Estimated by a model fitted to DFT

When a film of cubic Al(100) on cubic NiAl(110) is calculated with ML-predicted r²SCAN+rVV10, the work per unit area to separate the interface into two free surfaces is 2.8 J/m².
We ran ML-predicted r²SCAN+rVV10 on a film of hexagonal WC(10-10) on cubic PtAs2(100) (remark: this method failed a lab check: work of separation) and found that its work per unit area to separate the interface into two free surfaces is 2.2 J/m².
We ran ML-predicted r²SCAN+rVV10 on a film of monoclinic Nb6C5(11-1) on orthorhombic Ir3Si4(100) and found that its work per unit area to separate the interface into two free surfaces is 3.6 J/m².
When P63/mmc BN(0001) on P-3m1 BaMg2P2(10-11) is calculated with ML-predicted r²SCAN+rVV10, the work per unit area to separate the interface into two free surfaces is 0.3 J/m².
We ran ML-predicted r²SCAN+rVV10 on a film of hexagonal Mg(0001) on cubic PtIn2(111) and found that its work per unit area to separate the interface into two free surfaces is 1.4 J/m².
We ran ML-predicted r²SCAN+rVV10 on the C-ended Ti3AlC(001) (antiperovskite structure)–CuAu(101) interface (remark: this method has passed no lab check, and failed one on pairs that react) and found that its reversible work per unit area to separate the interface into two free surfaces is 2.6 J/m².
We ran ML-predicted r²SCAN+rVV10 on a film of rhombohedral PtTe(0001) on tetragonal CuGaSe2(101) (remark: this method failed a lab check: work of separation) and found that its work per unit area to separate the interface into two free surfaces is 0.4 J/m².
We ran ML-predicted r²SCAN+rVV10 on a film of hexagonal Zr5Al3C(10-10) on cubic Na2Se(110) (remark: this method failed a lab check: work of separation) and found that its work per unit area to separate the interface into two free surfaces is 1 J/m².